Rough figures, taken from calculations and perturbed at random

| Crystal | Space group | System | Theory | Remark | Result |
|---|---|---|---|---|---|
| InGaZnO4 | P2/m | nearest-neighbor pair of a hydrogen atom at an interstitial site and a vacancy on the indium site, an ordered alloy | approximate HSE06 | v_In–H_i(+2) can rearrange into a lower defect; the host may rearrange around v_In–H_i(+2); the host may rearrange around v_In(0) | stabilization energy of the pair in v_In(0) + H_i(+1) + h⁺ → v_In–H_i(+2) 1.67 eV |
| 4H-SiC | - | nearest-neighbour pair of a vacant C site and the F-on-C substitution | approximate HSE06 | - | binding energy (positive if they attract) (F_C(+1) + v_C(-2) → F_C–v_C(-1)) 2.54 eV |
| beta-Ga2O3 | - | Fe_Ga substitutional defect as a nearest neighbour of substitutional C on the O site | approximate HSE06 | - | defect-pair binding energy for C_O(0) + Fe_Ga(0) → C_O–Fe_Ga(0) -0.44 eV |
| monoclinic ZrO2 | P21/c | niobium atom occupying a zirconium site paired with an extra, interstitial oxygen atom | approximate HSE06 | Nb_Zr–O_i(+1) is lower with its parts further apart | transition level above valence band (+2/+1) 1.27 eV |
| HfZrO4 | Pc | La on the Zr sublattice adjacent to the Sr-on-Hf substitution, an ordered alloy | approximate HSE06 | - | binding energy (positive if they attract) (Fermi level at the conduction band's bottom) -0.39 eV |
| monoclinic HfO2 | - | Y substituting for Hf beside La in place of one Hf atom | approximate HSE06 | - | binding energy of the -2 complex -0.14 eV |
| wurtzite GaN | P63mc | nearest-neighbour configuration of one C atom in place of a host Ga atom and In occupying one Ga site | approximate HSE06 | - | +2/+1 level relative to the VBM 0.23 eV |
| rutile SnO2 | - | nearest-neighbour pair of a single O vacancy and N occupying one O site | approximate HSE06 | - | binding energy associated with N_O(0) + v_O(+2) → N_O–v_O(+2) 0.81 eV |
| bixbyite Sc2O3 | - | Pt interstitial, q = +2 | approximate HSE06 | - | diffusion barrier (in all three dimensions) 1.4 eV |
| LaAlO3 | R-3c | +2 state of Mn atom at an interstitial site, rhombohedral, unpaired electrons: 3 | approximate r2SCAN | - | migration barrier (in all three dimensions) 2.32 eV |
| anatase TiO2 | - | nearest-neighbour pair of the N_O substitutional defect and Mg at a site normally held by Ti | approximate HSE06 | - | binding energy (positive if they attract) (Mg_Ti(-2) + N_O(+4) → Mg_Ti–N_O(+2)) 0.97 eV |
| sinoite (Si2N2O) | - | nearest-neighbour configuration of substitutional F on the O site and a vacancy on the N sublattice | approximate HSE06 | F_O–v_N(0) can rearrange into a lower defect; F_O–v_N can rearrange into a lower defect; the host may rearrange around F_O(0); v_N(0) can rearrange into a lower defect; v_N can rearrange into a lower defect | binding energy for all-neutral constituents 2.82 eV |
| orthorhombic NiSi | - | As_Si + V_Si complex | approximate r2SCAN | - | kinetic barrier to long-range diffusion (along [0 1 0]) 1.93 eV |
| alpha-Al2O3 | - | Ca_Al-V_Al pair | approximate HSE06 | Ca_Al–v_Al can rearrange into a lower defect | thermodynamic charge transition level (-2/-3) from the valence band 2.55 eV |
| 2H-WSe2 | - | extra H atom between lattice sites next to a vacancy on the Se sublattice | approximate HSE06 | - | location of ε(+1/0) above the valence band edge 0.4 eV |
| zinc-blende CdTe | F-43m | As substituting for Te immediately neighbouring one Ag atom in place of a host Cd atom | approximate HSE06 | - | binding energy of the complex formed via Ag_Cd(0) + As_Te(-1) → Ag_Cd–As_Te(-1) -0.2 eV |